Surrogate-model predictions

3C-SiC (F-43m), Pd_Si-Na_i complex by ML-estimated HSE06 (remark: shallow levels aren't counted) -> transition level for 0/-1 relative to the VBM 1.4 eV
Hf0.5Zr0.5O2 in hafnia's polar orthorhombic form, with Hf and Zr in alternate (001) planes, nearest-neighbor pair of a Co_i interstitial and Ti in place of one Zr atom by ML-estimated HSE06 (remark: shallow levels aren't counted) -> location of ε(-1/-2) above the valence band edge 4.99 eV
diamond cubic silicon (Fd$\bar{3}$m), vanadium in an interstitial position paired with hydrogen in an interstitial position by ML-predicted HSE06 (remark: shallow levels aren't counted) -> (+/0) defect level above the top of the valence band 0.65 eV
zinc-blende GaP (F-43m), Ge on the Ga site paired with interstitial Mn by surrogate HSE06 (remark: shallow levels aren't counted) -> transition level for +1/0 relative to the VBM 1.82 eV
InGaZnO4 (P2/m), Li_Zn-P_O complex, an ordered alloy by estimated HSE06 (remark: shallow levels aren't counted) -> location of ε(0/-1) above the valence band edge 2.48 eV
polar orthorhombic HfO2, W_Hf-C_i pair by ML-HSE06 (remark: shallow levels aren't counted) -> ε(-1/-2) referenced to the valence band edge 4.18 eV
bulk hexagonal BN, interstitial Na immediately neighbouring Ta occupying one B site by surrogate HSE06 (remark: shallow levels aren't counted) -> +2/+1 level, VBM-referenced 2.03 eV